Estimates, from a fitted model

Columns: ML-estimated thermal conductivity λ [W/(m K)]; ML-estimated Young's modulus [gigapascals]
BaZn3S4: 1.6, 78
Y₃PO₇ (C222₁, #20): 2.2, 180
Cd₂HfCl₈(H₂O)₆: 0.9, 22.9
Na₄As₂S₇: 1.2, 25.7
LiY₀.₂₁Lu₀.₇₉Cl₄: 1.3, 29.1
CaMg(GeO₃)₂: 5.4, 154
NaAgS: 0.9, 50.1
InTaSe₂: 7.2, 57
LiY₀.₆Lu₀.₄F₄: 4.3, 94
As7Rh12Y2: 5.5, 179
NaLi₅Te₃: 2.5, 41.8
NbCu₃SeS₃ (P4̄3m, #215): 3.1, 65
TaPO: 7.5, 253
Zn₃Cr₆Sb₂S₁₅: 1.8, 93
Cd₀.₁₃Hg₀.₈₇Te: 0.9, 37.7
Y2Si2S7: 1.9, 65
CrMnO₂: 6.5, 146
Fe₃AgS₄: 3.9, 49.0
Ca₂MgAs₂: 2.2, 75
BaV₂Ge: 4.7, 80
LiAg₂As₂: 20, 56
AlO: 23, 171
MnPNi₃: 7.3, 180
Sr3SO2: 5.5, 113
RbCo₂O₄: 3.8, 67
Na₂Si₀.₈I₀.₂O₃: 2.0, 72
YSbSe2O: 1.6, 70
ZrS₁.₄₅Se₀.₅₅: 6.1, 62
Ta₂NiS₆: 8, 73
RuTe₁.₆₄O₀.₃₃: 4.1, 181
Hf₃Rh₃As₄: 3.2, 179
Gd₂.₉₆₄Fe₅Cu₀.₀₃₆O₁₂: 4.6, 180